crystal  space group  theory  remark  result
CsGeBi  C2221, no. 20  ML-r2SCAN+rVV10  -  effective mass of electrons 0.49 m0
amorphous Ge0.54Te0.46O2  -  ML-r2SCAN+rVV10  a learned potential made the glass  energy of formation -1.42 eV atom⁻¹